Q: What does ML-r²SCAN give for cadmium sulfide (0001) with a ZrRh3 overlayer?
A: The interface energy is 0.08 J/m².

Q: What does ML-r²SCAN give for La2Zn2GaLi3 (C2/m, no. 12)?
A: The estimated band gap is 0.00 eV.

Q: What does ML-r2SCAN+rVV10 give for ordered Cs1.2K0.8Mg3GeAs4 (C2/m, no. 12)?
A: The bulk modulus is 31.4 GPa.

Task: estimate the ML-r2SCAN+rVV10 result for Rb15In5Ga8Se42 (P31c, no. 159) (temperature: 300).
Answer: mean lattice thermal conductivity with one isotope of each element at 300 K by the Boltzmann equation in r2SCAN 0.36 W/(m K)